According to ML-r2SCAN+U shifted to the HSE06 gap, monoclinic Na2NiO6Pd2 (space group C2/m) has a Abbe number of 9. At the ML-r²SCAN level, orthorhombic Ge2Nb3Ni12Rh6V (space group Immm) shows a resistivity times mean free path of 26 ×10⁻¹⁶ Ω m². According to ML-HSE06, Ba8Rh2Pt (space group C2/m) has an estimated band gap with spin-orbit coupling of 0.0 eV. According to ML-r2SCAN+rVV10, LaP3 (space group P-1) has a gap slope with pressure of -32 meV/GPa. At the ML-r2SCAN+U level, orthorhombic FeO3Sr3 (space group Pca21) shows an estimated least direct gap of 1.4 eV. At the ML-r²SCAN level, Y15Ga8Ir9Pd6 (space group R3m) shows an interband ε2 (3 eV) of 13. According to ML-r²SCAN, orthorhombic Dy2Fe3Mo2N4Si5 (space group Cmce) (remark: probably metallic, and in good metals electrons carry most of the heat) has a minimum lattice thermal conductivity of 1.5 W/(m K). At the ML-r²SCAN level, monoclinic BiNaO8S2 (space group P21/m) shows a cohesive energy of 4.3 eV/atom. At the ML-r²SCAN level, La9In3C2 (space group P-3m1) shows a net moment of 0.05 μB per atom. At the ML-r²SCAN level, tetragonal CrLa2Rh3Si4 (space group P-4m2) shows an interband ε2 (1.5 eV) of 21. According to ML-r²SCAN, rhombohedral AgBaCu2Pm4 (space group R-3m) has a unscreened plasma energy of free electrons of 2.9 eV. According to ML-r²SCAN, rhombohedral ordered HfAl0.75In2.25Si0.5Ge1.5 (space group R-3m) has an interband ε2 (1 eV) of 48.